Estimates, from a fitted model

Columns: ML-estimated Debye temperature [K]; ML-estimated thermal conductivity k [W/(m K)]; ML-estimated formation enthalpy [eV/atom]
LuSiPd3 = 256 12 -0.93
TlSc(SeO4)2 (space group P-3m1) = 258 1.9 -1.51
ZnGeSb2 = 259 7.4 -0.08
GdCdCu4 (space group F-43m) = 269 29 -0.22
bismuth monosulfide = 165 0.9 -0.30
LaCu0.396Ag0.004Te2 = 215 1.1 -1.39
Pb2CuSe0.3W0.7O6 = 233 1.2 -1.43
Ag2Cu3O(MoO4)3 = 287 1.3 -1.40
Sr1.6Ba0.4ZnSb2 = 218 0.9 -0.91
NiNbBi (space group F-43m) = 239 7.7 -0.09
TbCo2Al = 334 16 -0.39
Ni0.51Ir0.34V2Se4 = 261 1.7 -0.75
Ru0.66Rh0.34 = 506 90 0.02
SmNi2.75Fe0.25Ge3 = 337 13 -0.56
Tb4MgFe = 198 0.9 -0.10
ZrB2Au2 = 309 28 -0.43
SrPt2Ga2 = 211 32 -0.81
Ti3Al0.65Ga0.35 = 468 7.0 -0.29
terbium trialuminide = 391 37 -0.46
Zr2Mn = 263 9 -0.13
MgSi3 = 509 12 0.00
digallium monosulfide = 303 9 -0.50
Sn3Mn2S3 = 252 8 -0.58
YCuAs1.95Ga0.05 (space group P4/nmm) = 267 17 -0.87
NdNi2Hg2 = 194 22 -0.32
Ta3AsSe7 = 228 1.4 -0.80
Mg4ScCuHg7 = 190 25 -0.26
TiGa (space group Cmcm) = 449 26 -0.48
Nb0.68Mo0.32B2 = 821 66 -0.64
CoCuAs = 300 10 -0.15
Tc2P = 465 18 -0.44
CeAlSi0.9Ge0.1 = 401 2.9 -0.69